{"formula": "ordered Hg0.5Cd0.5Te", "sg": "P3m1, trigonal", "case": "La substituting for Hg (LaHg)", "xc": "ML-HSE06 hybrid DFT", "remark": "further charges may be stable", "transition level above valence band (+1/0) [eV]": 0.6}
{"formula": "gallium nitride (GaN)", "sg": "P63mc, hexagonal", "case": "Te substituting for N (TeN)", "xc": "ML-HSE06 hybrid DFT", "remark": "further charges may be stable", "transition level above valence band (+1/0) [eV]": 3.1}
{"formula": "SSe2Zn3", "sg": "Cc, monoclinic", "case": "interstitial H (H_i)", "xc": "ML-DD-RSH-CAM", "remark": "further charges may be stable", "transition level above valence band (+1/0) [eV]": 2.4}
{"formula": "Ba2O7Ta2", "sg": "C2/m, monoclinic", "case": "O-site vacancy (VO)", "xc": "ML-r2SCAN with HSE06 band edges", "remark": "further charges may be stable", "transition level above valence band (+1/0) [eV]": 3.6}
{"formula": "copper cadmium tin sulfide (Cu2CdSnS4)", "sg": "I-42m, tetragonal", "case": "Pd substituting for Cd (PdCd)", "xc": "ML-r2SCAN with HSE06 band edges", "remark": "further charges may be stable", "transition level above valence band (+1/0) [eV]": 0.2}
{"formula": "silver monofluorophosphate (Ag2PO3F)", "sg": "C2/c, monoclinic", "case": "Sr substituting for Ag (SrAg)", "xc": "ML-r2SCAN with HSE06 band edges", "remark": "further charges may be stable", "transition level above valence band (+1/0) [eV]": 2.5}
{"formula": "O9Sr3W2", "sg": "C2/c, monoclinic", "case": "Cl substituting for O (ClO)", "xc": "ML-r2SCAN with HSE06 band edges", "remark": "further charges may be stable", "transition level above valence band (+1/0) [eV]": 3.6}
{"formula": "CaMg3N4Si", "sg": "I41/a, tetragonal", "case": "Al substituting for Mg (AlMg)", "xc": "ML-r2SCAN with HSE06 band edges", "remark": "further charges may be stable", "transition level above valence band (+1/0) [eV]": 3.6}
{"formula": "LaO12Y7", "sg": "C2/c, monoclinic", "case": "Ti substituting for Y (TiY)", "xc": "ML-DD-RSH-CAM", "remark": "further charges may be stable", "transition level above valence band (+1/0) [eV]": 4.4}
{"formula": "ordered Hf0.25Ti0.75O2", "sg": "P-1, triclinic", "case": "Nb substituting for Hf (NbHf)", "xc": "ML-HSE06 hybrid DFT", "remark": "further charges may be stable", "transition level above valence band (+1/0) [eV]": 3.4}
{"formula": "Ba2C2F3O6Y", "sg": "Pbcn, orthorhombic", "case": "Zr substituting for Y (ZrY)", "xc": "ML-HSE06 hybrid DFT", "remark": "further charges may be stable", "transition level above valence band (+1/0) [eV]": 5.4}
{"formula": "P4Sr3Y2", "sg": "Pnnm, orthorhombic", "case": "P-site vacancy (VP)", "xc": "ML-r2SCAN+rVV10 with HSE06 band edges", "remark": "further charges may be stable", "transition level above valence band (+1/0) [eV]": 1.3}
{"formula": "CsK2Sb", "sg": "Fm-3m", "case": "Mg on Sb's site", "xc": "ML-DD-RSH-CAM", "remark": "further charges may be stable", "transition level above valence band (+1/0) [eV]": 1.0}
{"formula": "cubic hafnium pyrovanadate", "sg": "Pa-3, cubic", "case": "Nb substituting for vanadium (Nb_V)", "xc": "ML-HSE06 hybrid DFT", "remark": "further charges may be stable", "transition level above valence band (+1/0) [eV]": 0.8}
{"formula": "In4As3P", "sg": "Pmm2", "case": "C on P's site", "xc": "ML-r2SCAN+rVV10 with HSE06 band edges", "remark": "further charges may be stable", "transition level above valence band (+1/0) [eV]": 0.0}
{"formula": "YP5", "sg": "P21/m", "case": "Se on P's site", "xc": "ML-HSE06 hybrid DFT", "remark": "further charges may be stable", "transition level above valence band (+1/0) [eV]": 0.7}